Estimates from a network trained on simulations (not simulated directly).

Compound, Symmetry, Theory, Modulus of elasticity in shear [GPa]
Au3MoHf4, P4/mmm, ML-r²SCAN, 43.3
Y2MnBBi, Cmcm, ML-r²SCAN+rVV10, 49
Pd4Co2Be15Ti2Gd6, R-3m, ML-r²SCAN, 55
V3Mn10LaN13, C2/m, ML-r²SCAN, 94
Lu2ScFe2Au3, Cmcm, ML-r²SCAN, 35.8
Zn4HfY, Pmmm, ML-r²SCAN, 63
Zr5Pd, P4/mmm, ML-r²SCAN, 36.8
NbBiK2O6, Fm-3m, ML-r²SCAN, 107